ML-r2SCAN gives PtK6Ge2O9 (Fm-3m) a gap slope with pressure of 38 meV/GPa.
ML-r2SCAN predicts that HBiMo4O14 (Pmn21) has a gap slope with pressure of -67 meV/GPa.
ML-r2SCAN gives LiNbO3 (lithium niobate) (R-3) a gap slope with pressure of -5 meV/GPa.
ML-r²SCAN+rVV10 predicts that Rb2Mg3Te4 (C222) has a gap slope with pressure of 108 meV/GPa.
ML-r2SCAN gives Fr2BrF8 (C2/m) a gap slope with pressure of -27 meV/GPa.
ML-r2SCAN predicts that Mg4SnSi (R-3m) has a gap slope with pressure of -18 meV/GPa.
ML-r²SCAN+U predicts that BaCaTiF7 (P21/c) has a gap slope with pressure of -5 meV/GPa.
ML-r2SCAN predicts that Cs2CdO4 (I41/amd) has a gap slope with pressure of 22 meV/GPa.